According to ML-DD-RSH-CAM, La on Y's site in YGaO3 in Pnma (remark: further charges may be stable) has a (0/−) thermodynamic transition level above the valence band edge of 6.80 eV.

At the ML-DFT-r2SCAN level, Mg6TaGe2W3 in P-1 shows a modulus of rigidity of 50 GPa.

According to ML-DFT-r2SCAN, the a-SiO2/a-HfO2 interface with B–Ac oxide interlayer (cation ratio 75:25) (remark: a learned potential made the glass; this method failed a lab check; the HfO2 is largely crystalline) has a threshold-voltage change (ΔVTH) of -0.379 V.

At the ML-DFT-r2SCAN level, AuAgMg3 in C2/m, No. 12 shows a Drude plasma frequency of 6.77 eV.